## Li<sub>2</sub>Ga<sub>7</sub> (2 0 -1) surface (#8), from the bulk band edges
ML-hybrid DFT (HSE06) results
VBM depth below vacuum: 4.1 eV

## Sr2CePtO6 (Fm-3m), (112) surface, from the bulk band edges
ML-DFT (r2SCAN) results
VBM depth below vacuum: 5.6 eV

## BaLu<sub>2</sub>Cu<sub>2</sub>SnTe<sub>6</sub> (0 1 1) surface (#31), from the bulk band edges
ML-hybrid DFT (HSE06) results
VBM depth below vacuum: 4.8 eV

## Ra<sub>3</sub>ZnRu<sub>2</sub>O<sub>9</sub> (0001) surface (#194), from the bulk band edges
ML-hybrid DFT (HSE06) results
VBM depth below vacuum: 5.4 eV

## Ba<sub>2</sub>CuWO<sub>6</sub> (1 1 1) surface (#2), from the bulk band edges
ML-hybrid DFT (HSE06) results
VBM depth below vacuum: 5.5 eV

## Ni2YFe3O8 (P4/mmm), (102) surface, from the bulk band edges
ML-hybrid DFT (HSE06) results
VBM depth below vacuum: 5.9 eV

## Li<sub>2</sub>Mg<sub>3</sub>SnP<sub>4</sub> (0 0 1) surface (#111), from the bulk band edges
ML-hybrid DFT (HSE06) results
VBM depth below vacuum: 4.4 eV

## BaIn2P2 (P63/mmc), (0001) surface, from the bulk band edges
ML-hybrid DFT (HSE06) results
VBM depth below vacuum: 4.0 eV